Estimates for ideal, clean interfaces

We ran ML-r²SCAN+rVV10 on P21/c As2Se3(010) on F-43m TiNiSn(110) and found that its ideal work of separation is 1.7 J/m². When a Ca(111) coating on CaZrO3(001) (orthorhombic perovskite structure) is calculated with ML-r²SCAN+rVV10 (remark: this method failed a lab check: a work of adhesion's change between two substrates), the ideal work of separation is 1.1 J/m². When the YMg(100)/Nd2O3(0001) interface is calculated with ML-r²SCAN+rVV10 (remark: this method failed a lab check: work of separation), the ideal work of separation is 1.5 J/m². We ran ML-r²SCAN+rVV10 on the SrCN2(11-20)/FeSe2(101) interface and found that its ideal work of separation is 0.6 J/m². We ran ML-r²SCAN+rVV10 on Fm-3m AcH2(110) on Pnma SrGd2O4(001) (remark: this method failed a lab check: work of separation) and found that its ideal work of separation is 1.1 J/m². When the NiSb2(110)/BaPd(010) interface is calculated with ML-r²SCAN+rVV10, the ideal work of separation is 1.7 J/m². We ran ML-r²SCAN+rVV10 on the Na(110)/In(101) interface and found that its ideal work of separation is 0.9 J/m². We ran ML-r²SCAN+rVV10 on the Hf(10-11)/Bi2Ir2O7(111) interface and found that its ideal work of separation is 5.6 J/m². We ran ML-r²SCAN+rVV10 on the PtO2(010)/BaHBr(001) interface and found that its ideal work of separation is 1 J/m². We ran ML-r²SCAN+rVV10 on the rhombohedral MoS2(0001)/6H SiC(0001)A interface and found that its ideal work of separation is 1.1 J/m². When the cubic ZnS(110)/ZrSiO4(100) interface is calculated with ML-r²SCAN+rVV10, the ideal work of separation is 0.3 J/m². When the PtS(100)/PbF2(110) interface is calculated with ML-r²SCAN+rVV10, the ideal work of separation is 0.8 J/m². We ran ML-r²SCAN+rVV10 on the Cu3Al(001)/BeS(110) interface (remark: this method failed a lab check: work of separation) and found that its ideal work of separation is 0.7 J/m². We ran ML-r²SCAN+rVV10 on Pm-3n Nb3Pt(110) on I4/mcm Ir3Si(110) and found that its ideal work of separation is 6.2 J/m². When the HfSiS(001)/Mo3Te4(10-11) interface is calculated with ML-r²SCAN+rVV10, the ideal work of separation is 0.5 J/m². We ran ML-r²SCAN+rVV10 on the RbLaO2(0001)/6H SiC(0001)B interface and found that its ideal work of separation is 0.9 J/m². When Zr(0001) on Li2O(110) (antifluorite structure) is calculated with ML-r²SCAN+rVV10 (remark: this method failed a lab check: a work of adhesion's change between two substrates), the ideal work of separation is 1.7 J/m². When the SrHg(100)/VRh3(111) interface is calculated with ML-r²SCAN+rVV10, the ideal work of separation is 2.5 J/m². When P6/mmm VB2(10-11) on P63/mmc TaS2(0001) is calculated with ML-r²SCAN+rVV10, the ideal work of separation is 1 J/m². When F-43m LiAlSi(110) on Fd-3m Gd2Sn2O7(110) is calculated with ML-r²SCAN+rVV10, the ideal work of separation is 1.3 J/m². We ran ML-r²SCAN+rVV10 on the PdAs2(111)/Sb2Te(0001) interface and found that its ideal work of separation is 1 J/m². We ran ML-r²SCAN+rVV10 on the YCu5(10-10)/SmSF(001) interface (remark: this method failed a lab check: work of separation) and found that its ideal work of separation is 1.8 J/m². When P-6m2 WC(11-20) on R-3m Bi2Te3(0001) is calculated with ML-r²SCAN+rVV10 (remark: this method failed a lab check: work of separation), the ideal work of separation is 1.3 J/m². When the LiZn(100)/Ru(10-10) interface is calculated with ML-r²SCAN+rVV10, the ideal work of separation is 3.1 J/m².